Compound & Symmetry & Functional & Ideal solar cell efficiency η (thickness L = 0.5 μm, direct absorption) [%] \\
\hline
TaNbB12O25 & P63/mmc & ML-r2SCAN shifted to the HSE06 gap & 3 \\
Cu2NF & I41/amd & ML-r2SCAN shifted to the HSE06 gap & 12 \\